Rough figures, taken from calculations and perturbed at random

According to approximate HSE06, Si hopping between interstitial positions in hexagonal molybdenum disulfide in P63/mmc (bulk 2H, +2 charge state) has a ΔEm for migration in the (0 0 1) plane of 1.3 eV. At the approximate r2SCAN level, Mn migration by the vacancy mechanism in Co in P63/mmc (hcp, on Co's site, paired with a vacancy of Co) shows a migration barrier in all three dimensions of 1.05 eV.